Compound & Theory & Remark & Young's modulus [GPa] \\
\hline
Ga-Zn-Sn-In-O glass (cation ratio Ga:Zn:Sn:In = 42:24:23:11) & ML-r2SCAN+rVV10 & a learned potential made the glass & 114 \\
glassy nickel-cobalt-silicon (64 at.% Ni, 7 at.% Co and 29 at.% Si) & ML-r2SCAN & a learned potential made the glass; the modulus is about 15% above a fully relaxed glass's & 136 \\
germanium-antimony-selenium glass (18 at.% Ge, 27 at.% Sb and 55 at.% Se) & ML-r2SCAN+rVV10 & a learned potential made the glass & 21 \\
Zr-La-Al-Nb-O glass (cation ratio Zr:La:Al:Nb = 64:23:7:6) & ML-r2SCAN+rVV10 & a learned potential made the glass & 118 \\
strontium-indium-germanium glass (31 at.% Sr, 29 at.% In and 40 at.% Ge) & ML-r2SCAN+rVV10 & a learned potential made the glass & 43 \\
Hf-Ta-Si-O glass (cation ratio Hf:Ta:Si = 40:41:19) & ML-r2SCAN+rVV10 & a learned potential made the glass & 100 \\
Si-Y-O glass (cation ratio Si:Y = 74:26) & ML-r2SCAN+rVV10 & a learned potential made the glass & 75 \\
amorphous Si65Ca28B7 oxynitride with 41% N & ML-r2SCAN+rVV10 & a learned potential made the glass & 105 \\
Y-Al-Hf-O glass (cation ratio Y:Al:Hf = 47:35:18) & ML-r2SCAN+rVV10 & a learned potential made the glass & 127 \\
Hf-Zr-Ti-P-O glass (cation ratio Hf:Zr:Ti:P = 41:38:11:10) & ML-r2SCAN+rVV10 & a learned potential made the glass & 125 \\
Ta-Bi-Ti-O glass (cation ratio Ta:Bi:Ti = 49:40:11) & ML-r2SCAN+rVV10 & a learned potential made the glass & 73 \\
amorphous Ti68N32 at 2.463 g/cm³ & ML-r2SCAN+rVV10 & a learned potential made the glass & 206 \\
glassy iron-zirconium-silicon (76 at.% Fe, 14 at.% Zr and 10 at.% Si) & ML-r2SCAN & a learned potential made the glass; the modulus is about 15% above a fully relaxed glass's & 133 \\
Zr19.6Si18.8O30.8N30.8 glass & ML-r2SCAN+rVV10 & a learned potential made the glass & 145 \\
bismuth-germanium-phosphorus glass (32 at.% Bi, 32 at.% Ge and 36 at.% P) & ML-r2SCAN+rVV10 & a learned potential made the glass & 42 \\
La-Te-O glass (cation ratio La:Te = 59:41) & ML-r2SCAN+rVV10 & a learned potential made the glass & 54 \\
amorphous Si77Co23 oxide & ML-r2SCAN+rVV10 & a learned potential made the glass & 64 \\
Ca-Ga-Si-Zr-O glass (cation ratio Ca:Ga:Si:Zr = 70:13:12:5) & ML-r2SCAN+rVV10 & a learned potential made the glass & 78 \\
Nb-Ge-O glass (cation ratio Nb:Ge = 69:31) & ML-r2SCAN+rVV10 & a learned potential made the glass & 59 \\
amorphous Ga43Sn30In15Sb12 oxide & ML-r2SCAN+rVV10 & a learned potential made the glass & 122 \\
Mg-Ta-Ba-O glass (cation ratio Mg:Ta:Ba = 55:41:4) & ML-r2SCAN+rVV10 & a learned potential made the glass & 109 \\
amorphous Fe60Y26Si7Al7 oxynitride with 34% N & ML-r2SCAN+rVV10 & a learned potential made the glass & 114 \\
Ta-Hf-O glass (cation ratio Ta:Hf = 66:34) & ML-r2SCAN+rVV10 & a learned potential made the glass & 106 \\
glassy iron-titanium-hafnium-boron (77 at.% Fe, 10 at.% Ti, 6 at.% Hf and 7 at.% B) & ML-r2SCAN & a learned potential made the glass; the modulus is about 15% above a fully relaxed glass's & 135 \\
Te-Bi-B-Al-O glass (cation ratio Te:Bi:B:Al = 60:24:9:7) & ML-r2SCAN+rVV10 & a learned potential made the glass & 44 \\
Si-Mg-Y-O glass (cation ratio Si:Mg:Y = 43:29:28) & ML-r2SCAN+rVV10 & a learned potential made the glass & 100 \\
tantalum-tellurium glass (9 at.% Ta and 91 at.% Te) & ML-r2SCAN+rVV10 & a learned potential made the glass & 20 \\
Sr32.18La14.89Ta0.96O42.1N9.88 glass & ML-r2SCAN+rVV10 & a learned potential made the glass & 55 \\
In-Zn-Si-Sn-O glass (cation ratio In:Zn:Si:Sn = 49:33:13:5) & ML-r2SCAN+rVV10 & a learned potential made the glass & 100 \\
amorphous S58W21In12Zn9 oxide & ML-r2SCAN+rVV10 & a learned potential made the glass & 41 \\
Hf-Al-Si-Sc-O glass (cation ratio Hf:Al:Si:Sc = 44:35:12:9) & ML-r2SCAN+rVV10 & a learned potential made the glass & 139 \\
amorphous Zr44S30W26 oxide & ML-r2SCAN+rVV10 & a learned potential made the glass & 55 \\